formula & space group & case & functional & remark & result \\
\hline
BaCu(CO$_{3}$)$_{2}$ & P$\bar{1}$ & - & ML-r2SCAN+U & - & shear modulus 22.9 GPa \\
BaY$_{2}$Ga$_{6}$ & P6/mmm & - & ML-r²SCAN & - & ΔE$_{f}$ -0.67 eV per atom \\
amorphous silicon tantalum oxynitride (Ta/(Si+Ta) = 0.1, N/(N+O) = 0.3) & - & - & an ML model of a learned potential & - & density (d) 3.13 g/cc \\
a-HfO$_{2}$ covered by crystalline AlN & - & - & ML-r²SCAN & a learned potential made the glass & W$_{sep}$ (unrelaxed) 2.93 J/m2 \\
a-ZrO$_{2}$ covered by Ti$_{3}$Si & - & - & ML-r²SCAN & a learned potential made the glass; this method failed a lab check & EWF 3.78 eV \\
SrAgTeBr & R-3m & - & ML-r2SCAN+rVV10 & - & electron effective mass m* 0.270 m0 \\
InAs$_{0.8125}$Sb$_{0.1875}$/AlAs$_{0.25}$Sb$_{0.75}$, pseudomorphic on GaSb(001) & - & - & ML-HSE06 + SOC & this method failed a lab check & conduction-band edge of AlAs$_{0.25}$Sb$_{0.75}$ above that of InAs$_{0.8125}$Sb$_{0.1875}$ 1.20 eV \\
IrAl$_{15}$ & P$\bar{6}$m2 & - & ML-r²SCAN & - & incompressibility 105 GPa \\
Rh3Sn2Bi & P-62m & - & ML-PBEsol & - & ρ(300 K) 14.0 μΩ-cm \\
MnYb & P2$_{1}$3 & (210) facet & ML-r²SCAN & - & vacuum work function 3.06 eV \\
Ru (0001) bonded to rock salt-type KBr (110) & - & - & ML-r2SCAN+rVV10 & this method failed a lab check & ideal work of separation 0.58 J/m2 \\
Hf2TcY & Fm-3m & - & ML-r²SCAN & - & incompressibility 109 GPa \\